ML-HSE06 + spin-orbit coupling gives the Al$_x$Ga$_{1-x}$As (x = 0.1875)/ZnSe$_{1-x}$Te$_x$ (x = 0.25) heterojunction on GaAs(001) (remark: this method failed a lab check) a band offset VBM(first layer) − VBM(second layer) of 0.36 eV.

ML-HSE06 + spin-orbit coupling gives the Al$_{0.375}$Ga$_{0.625}$As$_{0.0625}$Sb$_{0.9375}$/In$_x$Ga$_{1-x}$Sb (x = 0.0625) heterojunction on InP(001) (remark: this method failed a lab check) a band offset VBM(first layer) − VBM(second layer) of -0.24 eV.

ML-HSE06 + spin-orbit coupling gives the Si$_{1-x}$Ge$_x$ (x = 0.90625)/GaAs heterojunction on GaAs(001) (remark: this method failed a lab check) a band offset VBM(first layer) − VBM(second layer) of 0.50 eV.

ML-HSE06 + spin-orbit coupling gives the InP/Hg$_x$Cd$_{1-x}$S (x = 0.1875) heterojunction on InP(001) (remark: this method failed a lab check) a band offset VBM(first layer) − VBM(second layer) of 0.69 eV.